Estimated by a model fitted to DFT

compound & functional & remark & interface separation energy [J/m²] \\
\hline
Ag$_3$Sn(100) on a MgMoN$_2$(0001) substrate & estimated r2SCAN+rVV10 & this method failed a lab check: work of separation & 1.81 \\
ScSb(100) on a KMgF$_3$(100) substrate & estimated r2SCAN+rVV10 & this method failed a lab check: work of separation & 0.47 \\
Nb$_2$Se$_9$(001) on a ZnGa$_2$O$_4$(100) substrate & estimated r2SCAN+rVV10 & - & 0.71 \\
LaH$_2$(111) on an AgCd$_2$GaS$_4$(100) substrate & estimated r2SCAN+rVV10 & this method failed a lab check: work of separation & 1.57 \\